compound  symmetry  method  static dielectric constant ε0
Sr2SeS  P-4m2  ML-r²SCAN  8.8
Ac2Cd5Si2O12  Cmce, orthorhombic  ML-HSE06  16.5
SrSnTe2  C2/m, monoclinic  ML-r2SCAN and r2SCAN+rVV10  55.6
Ba3Te2S  P-3m1  ML-r2SCAN and r2SCAN+rVV10  12.1
Ti2N2S  P-3m1  ML-r²SCAN  66
Sr2Hf7Ge2IrO22  C2, monoclinic  ML-r²SCAN  19.3
mercury tetraborate  Pmn21, orthorhombic  ML-r²SCAN  12.8
iron arsenide  P63mc, hexagonal  ML-HSEsol  19.1
Bi2K2O2TeSe  P4mm, tetragonal  ML-r²SCAN  60.0
Rb3AuI2  Immm, orthorhombic  ML-r2SCAN and r2SCAN+rVV10  5.59
Fr2CrH4F10  R3m, rhombohedral  ML-r2SCAN+U and HSE06  5.52
barium magnesium tantalate  P-3m1, trigonal  ML-r²SCAN  29.2
Li8Ge2TeSe7  Pmn21, orthorhombic  ML-r2SCAN+rVV10  7.6
YAg2O4  C2/c  ML-r2SCAN and HSE06  13.2
KFe(SeO3)2  P-3m1, trigonal  ML-r2SCAN+U  9.8
Ca3Ga3TaIr2O14  P321, trigonal  ML-r²SCAN  24.3
tin(II) fluoride  P212121, orthorhombic  ML-r²SCAN  15.2
LiPaF6  R-3, rhombohedral  ML-r²SCAN  6.6
BaAgTeF  R-3, rhombohedral  ML-r2SCAN+rVV10  12.7
LaY7H2O7F8  C2/m  ML-r2SCAN and HSE06  12.4
BaMn2AsO4  C2  ML-r2SCAN+U and HSE06  12.3
BaPdIrO6  P-31c, trigonal  ML-r2SCAN and HSE06  14.2
Mg3Al6Si2GeP12  Pmn21, orthorhombic  ML-r2SCANh  9.5
PbP2Se6  R3  ML-r2SCAN and r2SCAN+rVV10  14.6